Surrogate-model predictions

| compound | symmetry | system | functional | result |
|---|---|---|---|---|
| ZnSe | F-43m | Ta migration by the interstitial mechanism, zinc-blende, charge 0 | ML-estimated HSE06 | migration barrier 1.26 eV |
| 3C-SiC | - | +2 state of Cu atom at an interstitial site | ML-estimated r2SCAN | migration enthalpy 1.9 eV |
| ZrO2 | P21/c | vanadium migration by the interstitial mechanism, monoclinic, charge +2 | surrogate r²SCAN | migration barrier 2.62 eV |
| zinc-blende ZnTe | - | interstitial He atom in the 0 charge state | surrogate r2SCAN | migration barrier 0.66 eV |
| β-Ga2O3 | - | mobile interstitial Mn [+1] | ML-r2SCAN | kinetic barrier to long-range diffusion 0.29 eV |
| zinc-blende CdTe | - | interstitial vanadium diffusion, singly positive | ML-DFT-HSE06 | migration barrier 0.77 eV |
| TiO2 | P42/mnm | Mn interstitial carrying total charge +3, rutile | estimated r2SCAN | migration energy 1.17 eV |
| Y3Al5O12 | Ia-3d | diffusing In interstitials in the +3 charge state, garnet | ML-estimated r2SCAN | long-range migration barrier 1.05 eV |
| CaF2 | Fm-3m | interstitially diffusing Au, q = +1, fluorite-type | estimated r2SCAN | long-range migration barrier 1.22 eV |
| Ge | - | +1 state of Hf on Ge moving with a neighbouring V_Ge, diamond-cubic | estimated r2SCAN | kinetic barrier to long-range diffusion 1.72 eV |
| bulk 2H-WS2 | - | interstitial La atoms carrying total charge +3 | ML-r2SCAN | activation energy for migration 1.52 eV |
| ZrN | - | As_N–V_N pair, rock-salt | ML-estimated r2SCAN | migration barrier 4.44 eV |
| GaP | - | vacancy-assisted Sb on Ga sites (with V_Ga) in charge state -1, zinc-blende | ML-HSE06 | migration enthalpy 2.39 eV |
| BN | - | Pt(i), q = 0, zinc-blende | ML-estimated r2SCAN | long-range migration barrier 1.5 eV |